amorphous calcium-zirconium-barium (68 at.% Ca, 22 at.% Zr and 10 at.% Ba) was studied in ML-DFT-r2SCAN (remark: a learned potential made the glass; the modulus is about 15% above a fully relaxed glass's), where its Young's modulus equals 19.0 GPa. melt-quenched amorphous indium-germanium-phosphorus (31 at.% In, 60 at.% Ge and 9 at.% P) was studied in ML-r²SCAN+rVV10 (remark: a learned potential made the glass), where its Young's modulus equals 65 GPa.